Predictions of a model fitted to DFT for known or invented materials (not calculations).

Crystal  Functional  Remark  Electron barrier [eV]
YCu<sub>2</sub>/3C-SiC(100) metal-semiconductor junction  ML-r2SCAN with HSE06 band edges  this method failed a lab check  0.5
ScNiSi/SiGe(100) metal-semiconductor junction  ML-r2SCAN with HSE06 band edges  this method failed a lab check  0.4
ZrNi<sub>3</sub>/ZnS(001) metal-semiconductor junction  ML-r2SCAN with HSE06 band edges  this method failed a lab check  1.0
W<sub>2</sub>B/Si(100) metal-semiconductor junction, with segregated La  ML-r2SCAN with HSE06 band edges  this method failed a lab check  0.3
CaAg/CdZnTe<sub>2</sub>(001) metal-semiconductor junction  ML-r2SCAN with HSE06 band edges  this method failed a lab check  0.0
Pd<sub>5</sub>B<sub>2</sub>/c-BN(110) metal-semiconductor junction  ML-r2SCAN with HSE06 band edges  this method failed a lab check  2.5
VN/6H-SiC(000-1) metal-semiconductor junction  ML-r2SCAN with HSE06 band edges  this method failed a lab check  1.9
Er<sub>5</sub>Si<sub>3</sub>/GaN(0001) metal-semiconductor junction  ML-r2SCAN with HSE06 band edges  this method failed a lab check; 4f levels left out  0.5